Crystal & Space group & Theory & Bulk modulus [GPa] \\
\hline
CdNbZrC & P$\bar{3}$m1 & ML-r2SCAN meta-GGA & 135 \\